Surrogate-model predictions

According to surrogate r²SCAN+rVV10, Pm-3m YMg(100) on P4/mmm SrNb4O6(001) has a work of interfacial separation of 2.14 J m-2. According to surrogate r²SCAN+rVV10, P-4m2 InGaP2(100) [zincblende (110)] on P63/mmc MoS2(0001) has a work of interfacial separation of 0.28 J m-2. According to surrogate r²SCAN+rVV10, Fd-3m YIr2(100) on P63mc GaN(10-10) (remark: this method failed a lab check: work of separation) has a work of interfacial separation of 2.86 J m-2. At the surrogate r²SCAN+rVV10 level, MgPd (110) [Pm-3m] with a Sm (0001) [P6_3/mmc] overlayer shows a work of interfacial separation of 2.29 J m-2. At the surrogate r²SCAN+rVV10 level, ScS (100) [Fm-3m] with a CrB (010) [Cmcm] overlayer shows a work of interfacial separation of 2.4 J m-2. According to surrogate r²SCAN+rVV10, TiO (20-1) [C2/m] with a Zr2Si (001) [I4/mcm] overlayer has a work of interfacial separation of 3.17 J m-2. According to surrogate r²SCAN+rVV10, RbSmS2 (10-14) [R-3m] with a PtSn2 (111) [Fm-3m] overlayer (remark: this method failed a lab check: work of separation) has a work of interfacial separation of 0.58 J m-2. According to surrogate r²SCAN+rVV10, BP (100) [F-43m] with a CoSi2 (111) [Fm-3m] overlayer (remark: this method failed a lab check: work of separation) has a work of interfacial separation of 2.54 J m-2. At the surrogate r²SCAN+rVV10 level, P213 RhSi(111) on R-3m Y2C(0001) shows a work of interfacial separation of 3.42 J m-2. According to surrogate r²SCAN+rVV10, Fm-3m Fe3Si(111) on R-3m RbSmS2(0001) (remark: this method failed a lab check: work of separation) has a work of interfacial separation of 0.34 J m-2. At the surrogate r²SCAN+rVV10 level, PdCoO2 (01-12) [R-3m] with a HfB2 (10-11) [P6/mmm] overlayer shows a work of interfacial separation of 2.81 J m-2. According to surrogate r²SCAN+rVV10, LiO (0001) [P6_3/mmc] with a Fe4N (111) [Pm-3m] overlayer (remark: this method failed a lab check: work of separation) has a work of interfacial separation of 0.81 J m-2. According to surrogate r²SCAN+rVV10, ScNiSb (110) [F-43m] with a Sn (101) [I4_1/amd] overlayer (remark: this method failed a lab check: work of separation) has a work of interfacial separation of 1.54 J m-2. At the surrogate r²SCAN+rVV10 level, HfGeTe4 (010) [Cmc2_1] with an AlInP2 (112) [P-4m2] [zincblende (110)] overlayer shows a work of interfacial separation of 0.37 J m-2. At the surrogate r²SCAN+rVV10 level, AlInP2 (100) [P-4m2] [zincblende (110)] with a ScPt3 (100) [Pm-3m] overlayer (remark: this method failed a lab check: work of separation) shows a work of interfacial separation of 3.02 J m-2. According to surrogate r²SCAN+rVV10, Ba2ZnBi2 (010) [Ibam] with a TiSi2 (010) [Cmcm] overlayer (remark: this method failed a lab check: work of separation) has a work of interfacial separation of 1.1 J m-2. According to surrogate r²SCAN+rVV10, ZrSi2 (010) [Cmcm] with a Cu3Au (100) [Pm-3m] overlayer has a work of interfacial separation of 4.3 J m-2. At the surrogate r²SCAN+rVV10 level, Ta3N5 (110) [Cmcm] with a KF (100) [Fm-3m] overlayer shows a work of interfacial separation of 0.64 J m-2. According to surrogate r²SCAN+rVV10, lithiophosphate-type Li3PO4 (110) with a Tl (0001) overlayer (remark: this method failed a lab check: a work of adhesion's change between two substrates) has a work of separation (WoS) of 0.34 J m-2. At the surrogate r²SCAN+rVV10 level, Hf2Ge (112) [I4/mcm] with a VIr3 (111) [Pm-3m] overlayer shows a work of interfacial separation of 4.55 J m-2. According to surrogate r²SCAN+rVV10, Fdd2 Ba3P4(010) on F-43m BP(100) has a work of interfacial separation of 1.2 J m-2. At the surrogate r²SCAN+rVV10 level, Ta4N5 (001) [I4/m] with a Nb3S4 (10-10) [P6_3/m] overlayer shows a work of interfacial separation of 2.06 J m-2. According to surrogate r²SCAN+rVV10, CaMg2As2 (0001) [P-3m1] with a NbP (103) [I4_1md] overlayer (remark: this method failed a lab check: work of separation) has a work of interfacial separation of 1.18 J m-2. At the surrogate r²SCAN+rVV10 level, TiO2 (101) (rutile type) with a Ce (001) overlayer (remark: this method failed a lab check: a work of adhesion's change between two substrates) shows a work of separation (WoS) of 2.45 J m-2.